Surrogate-model predictions

P6/mmm CoSn(0001) on F-43m CdTe(111)B was studied in ML-r2SCAN+rVV10 (remark: this method failed a lab check: work of separation), where its work of separation W_sep equals 1.64 J/m^2.

L12 Ni3Si(111)/bcc Mo(110) was studied in ML-r2SCAN+rVV10, where its work of separation W_sep equals 4.85 J/m^2.

orthorhombic BaSiO3(001)/monoclinic SrGa4O7(100) was studied in ML-r2SCAN+rVV10, where its work of separation W_sep equals 1.69 J/m^2.

Within ML-r2SCAN+rVV10, Heusler Co2MnGe(110)/cubic BaZrO3(110) (remark: this method failed a lab check: work of separation) is found to have a work of separation W_sep of 1.74 J/m^2.

Im-3m Mo(110) on I4/mcm TlInTe2(110) was studied in ML-r2SCAN+rVV10 (remark: this method failed a lab check: work of separation), where its work of separation W_sep equals 2.29 J/m^2.

tetragonal Sn(100)/orthorhombic PtSi(100) was studied in ML-r2SCAN+rVV10, where its work of separation W_sep equals 1.91 J/m^2.

Within ML-r2SCAN+rVV10, orthorhombic Cu2GeTe3(101)/cubic La(111) is found to have a work of separation W_sep of 2.18 J/m^2.

cubic InAs(110)/hexagonal GaS(0001) was studied in ML-r2SCAN+rVV10, where its work of separation W_sep equals 0.21 J/m^2.

Within ML-r2SCAN+rVV10, tetragonal ZnSnAs2(110)/cubic CdTe(110) is found to have a work of separation W_sep of 0.44 J/m^2.

Within ML-r2SCAN+rVV10, tetragonal Co2B(110)/orthorhombic CoGe2(111) is found to have a work of separation W_sep of 3.91 J/m^2.

orthorhombic CuTe(001)/tetragonal RbAlF4(100) was studied in ML-r2SCAN+rVV10 (remark: this method failed a lab check: work of separation), where its work of separation W_sep equals 0.21 J/m^2.

Within ML-r2SCAN+rVV10, R-3m KNdTe2(0001) on P-3m1 MgCl2(0001) is found to have a work of separation W_sep of 0.17 J/m^2.

Within ML-r2SCAN+rVV10, hexagonal Tb(0001)/6H SiC(0001)A (remark: this method failed a lab check: work of separation) is found to have a work of separation W_sep of 4.62 J/m^2.

monoclinic YTaO4(001)/cubic RuSi(100) was studied in ML-r2SCAN+rVV10, where its work of separation W_sep equals 1.28 J/m^2.

fcc Rh(111)/cubic LaPb3(111) was studied in ML-r2SCAN+rVV10, where its work of separation W_sep equals 2.96 J/m^2.

orthorhombic SrSn(001)/cubic SrMg(111) was studied in ML-r2SCAN+rVV10, where its work of separation W_sep equals 1.19 J/m^2.

Within ML-r2SCAN+rVV10, Pb(111) on Mo2B(101) (CuAl2 structure) (remark: this method has passed no lab check, and failed one on pairs that react) is found to have a work of separation W_sep of 2.31 J/m^2.

rhombohedral Al2O3(01-12)/ε-ZnO2H2(001) was studied in ML-r2SCAN+rVV10, where its work of separation W_sep equals 2.23 J/m^2.

the Os(0001)/Ta2O5(100) interface was studied in ML-r2SCAN+rVV10 (remark: this method failed a lab check: a work of adhesion's change between two substrates), where its work of separation W_sep equals 1.3 J/m^2.

P-6m2 TaN(10-11) on Fm-3m RbI(100) was studied in ML-r2SCAN+rVV10 (remark: this method failed a lab check: work of separation), where its work of separation W_sep equals 0.54 J/m^2.

the Ce(001)/LaOBr(001) interface was studied in ML-r2SCAN+rVV10 (remark: this method failed a lab check: a work of adhesion's change between two substrates), where its work of separation W_sep equals 0.74 J/m^2.

Within ML-r2SCAN+rVV10, B2 TiRe(111)/hexagonal NbB2(10-11) is found to have a work of separation W_sep of 4.15 J/m^2.

Within ML-r2SCAN+rVV10, cubic YZn(111)/fluorite-type PtIn2(111) is found to have a work of separation W_sep of 2.3 J/m^2.

trigonal TiSe2(0001)/orthorhombic SrSn(001) was studied in ML-r2SCAN+rVV10, where its work of separation W_sep equals 0.85 J/m^2.